# Estimates from a network trained on simulations for real and hypothetical materials

1. LaGa$_{2}$P$_{3}$ in No. 11: ML-r2SCAN+rVV10 intraband plasma frequency 0.90 eV
2. Mn$_{2}$Cu in No. 12, manganese–copper anti-site defect pair, charge: 0: ML-r2SCAN energy cost of swapping two nearby atoms 0.36 eV